These calculated values have been blurred a little, so none is exact

approximate DFT-HSE06 gives F-site O adjacent to the Ca vacancy (O_F–V_Ca) in fluorite calcium fluoride (remark: the host may rearrange around O_F–v_Ca(-1); O_F–v_Ca can rearrange into a lower defect) a transition level above valence band (-1/-2) of 3.94 eV.
approximate DFT-HSE06 gives Mg-site Li adjacent to the O vacancy (Li_Mg–V_O) in rock-salt magnesium oxide a transition level above valence band (0/-1) of 4.62 eV.
approximate DFT-HSE06 gives La-site Y adjacent to H in an interstitial position (Y_La–H_i) in A-lanthanum oxide a transition level above valence band (+1/-1) of 3.68 eV.
approximate DFT-HSE06 predicts that interstitial H in 3C-SiC (F-43m) has a transition level above valence band (+1/-1) of 1.4 eV.
approximate DFT-HSE06 predicts that Ga-site B adjacent to Ga-site Li (B_Ga–Li_Ga) in wurtzite gallium nitride (No. 186) (remark: the host may rearrange around B_Ga–Li_Ga(+2); the host may rearrange around B_Ga–Li_Ga(+1)) has a transition level above valence band (+2/+1) of -0.18 eV.
approximate DFT-HSE06 gives Zr-site Ta adjacent to an O interstitial (Ta_Zr–O_i) in monoclinic zirconia (remark: Ta_Zr–O_i(-2) is lower with its parts further apart) a transition level above valence band (-1/-2) of 4.8 eV.
approximate DFT-HSE06 predicts that Ge on Si's site next to interstitial N in diamond cubic Si (Fd-3m) has a transition level above valence band (0/-1) of 1.19 eV.
approximate DFT-HSE06 gives Hf-site Al adjacent to O-site C (Al_Hf–C_O) in HZO (No. 7) (an ordered alloy) a transition level above valence band (+3/0) of 3.32 eV.
approximate DFT-HSE06 predicts that Hf-site Ca adjacent to Hf-site Lu (Ca_Hf–Lu_Hf) in m-hafnium oxide (remark: the host may rearrange around Ca_Hf–Lu_Hf(+1); the host may rearrange around Ca_Hf–Lu_Hf(0)) has a transition level above valence band (+1/0) of 0.39 eV.
approximate DFT-HSE06 predicts that N on O's site next to Si on In's site in bixbyite In2O3 (Ia-3) (remark: the host may rearrange around N_O–Si_In(+2)) has a transition level above valence band (+3/+2) of 1.42 eV.
approximate DFT-HSE06 predicts that Ge-site Al adjacent to Ge-site Si (Al_Ge–Si_Ge) in rutile germanium dioxide has a transition level above valence band (0/-1) of -0.29 eV.
approximate DFT-HSE06 predicts that Si-site Ge adjacent to N-site O (Ge_Si–O_N) in β-silicon nitride (No. 176) has a transition level above valence band (+1/-1) of 3.41 eV.